Machine-learning estimates, not calculations

Within ML-predicted r2SCAN+rVV10, hexagonal MoP (10-11) grown on fcc Cu (100) is found to have an ideal work of separation of 3.3 J/m2.

Within ML-predicted r2SCAN+rVV10, orthorhombic ScSi (111) grown on tetragonal Ta4N5 (100) is found to have an ideal work of separation of 2.32 J/m2.

Within ML-predicted r2SCAN+rVV10, MAX-phase Ti2GaN (0001) grown on SiC (111)B (F-43m) (remark: this method failed a lab check: work of separation) is found to have an ideal work of separation of 6.27 J/m2.

Cmcm TiSi2(021) on P63/mmc CaIn2P2(10-10) was studied in ML-predicted r2SCAN+rVV10 (remark: this method failed a lab check: work of separation), where its ideal work of separation equals 1.02 J/m2.

NaCl-type PaAs (100) grown on tetragonal AlGaAs2 (100) [zincblende (110)] was studied in ML-predicted r2SCAN+rVV10 (remark: this method failed a lab check: work of separation), where its ideal work of separation equals 1.12 J/m2.

Within ML-predicted r2SCAN+rVV10, orthorhombic Zr2Se (100) grown on monoclinic Cu2SiS3 (010) (remark: this method failed a lab check: work of separation) is found to have an ideal work of separation of 1.74 J/m2.

Fm-3m Ir2P(110) on P4/mmm FePt(101) was studied in ML-predicted r2SCAN+rVV10, where its ideal work of separation equals 3.36 J/m2.

Within ML-predicted r2SCAN+rVV10, Fm-3m Yb(111) on Fm-3m RbCl(100) (remark: this method failed a lab check: work of separation) is found to have an ideal work of separation of 0.24 J/m2.

monoclinic Ni5Ge3 (100) grown on cubic NaCl (110) was studied in ML-predicted r2SCAN+rVV10 (remark: this method failed a lab check: work of separation), where its ideal work of separation equals 0.72 J/m2.

Within ML-predicted r2SCAN+rVV10, cubic LaSn3 (111) grown on 1:2 ordered perovskite Ba3MgNb2O9 (0001) (remark: this method failed a lab check: work of separation) is found to have an ideal work of separation of 1.21 J/m2.

hexagonal NbAu2 (10-10) grown on cubic Laves phase ZrW2 (110) was studied in ML-predicted r2SCAN+rVV10, where its ideal work of separation equals 5.6 J/m2.

Within ML-predicted r2SCAN+rVV10, I4/mcm Ta2Ni(101) on R-3m NaN3(11-20) (remark: this method failed a lab check: work of separation) is found to have an ideal work of separation of 0.89 J/m2.